These calculated values have been blurred a little, so none is exact.

Question: For B on Si's site next to B on Si's site in diamond cubic Si (Fd-3m), what is the transition level below conduction band (0/-2) in approximate HSE06? Answer: 1.0 eV.
The entry for In for Si in plane 1 (site 1, with 1 Ti, 1 Ge and 3 Si as neighbours) at a contact of amorphous Ti0.50(Si,Ge)0.50 on Si0.5Ge0.5, sample 17 records the approximate r2SCAN (VASP, relaxed) segregation energy from the bulk as -0.85 eV.
Property: binding energy (positive if they attract) (Fermi level at mid-gap); system: the (B$_{C}$ + Si$_{C}$) complex in cubic diamond (C); approximate HSE06 value: about -1.09 eV.
Q: What is the approximate r2SCAN (VASP, relaxed) shift of the electron barrier for Sb for Ge in plane 4 (site 1, with 4 Ge as neighbours) at a contact of amorphous Ti0.50Ge0.50 on Ge, sample 2? A: -0.69 eV.
The approximate r2SCAN+rVV10 with HSE06 band edges result for the electron barrier from the lower sheet into the upper of MgPSe3 on SiH is about -0.6 eV.
The approximate dielectric-dependent hybrid + spin-orbit coupling data give the hole barrier from the first layer into the second for the β-Al$_{0.25}$In$_{0.25}$Ga$_{1.5}$O$_3$/β-(Al$_{0.625}$Ga$_{0.375}$)$_2$O$_3$ heterojunction grown on β-Ga$_2$O$_3$(010) (remark: this method failed a lab check: barrier for holes) as about 0.10 eV.
Property: segregation energy (from the interior of Al0.25Ga0.75N); system: selenium occupying the nitrogen site at the boundary between the Al$_{0.25}$Ga$_{0.75}$N layer and the underlying GaN(0001) (2.85 x 10^14 cm^-2); approximate r2SCAN value: about -0.1 eV.
In the approximate r2SCAN description of crystalline Hf$_3$NbN$_4$ on a HfO$_2$ substrate, with 2 O/nm² at the interface (remark: a learned potential made the glass), the unrelaxed work of separation is 4.5 J/m².
The approximate r2SCAN+rVV10 with HSE06 band edges data give the hole barrier from the lower sheet into the upper for the 2D heterostructure WSeS/Mo$_{0.75}$W$_{0.25}$Se$_2$ (remark: this method failed a lab check: barrier for holes) as 1.05 eV.
For reference, the approximate HSE06 binding energy (positive if they attract) (Fermi level at mid-gap) for the (Ga$_{Zr}$ + Mg$_{Zr}$) complex in baddeleyite (ZrO$_2$) is -0.1 eV.
Result for CF on In2Se3-tet (remark: this method failed a lab check: barrier for holes), approximate r2SCAN+rVV10 with HSE06 band edges level, hole barrier from the lower sheet into the upper: about 3.12 eV.
When the (Cd$_{In}$ + O$_{P}$) complex in InP is treated with approximate r2SCAN, the lowest energy found relative to the nearest pair (charge 0, 4.9 Å apart) is about 0.23 eV.
Density functional theory with approximate PBE0 puts the transition level above valence band (+3/+2) for the (La$_{Al}$ + Zr$_{Al}$) complex in alpha-Al$_2$O$_3$ (No. 167) at 0.06 eV.
Checked the approximate r2SCAN+rVV10 unrelaxed work of separation for single-layer SnS$_2$ contacted by Ti(10$\bar{1}$1) (remark: the sheet didn't stay whole) and got 10.09 J/m².
This section concerns Tl substituting for Ge or Si at the Si$_{0.75}$Ge$_{0.25}$/Si(001) heterointerface (1.69 x 10^14 cm^-2) (remark: the alloy is an ordered stand-in), whose segregation energy (from the interior of Si0.75Ge0.25) in approximate r2SCAN is 0.07 eV.
The migration barrier (in all three dimensions) obtained with approximate r2SCAN for interstitial Co diffusion in 3C-SiC (q=0, unpaired electrons: 1) is 2.24 eV.
Going by approximate r2SCAN (Ansatz, relaxing), the segregation energy per defect for a Σ17(410) grain boundary in Cu with C at interstitial site 2 and S at the tight substitutional site should be about -1.34 eV.
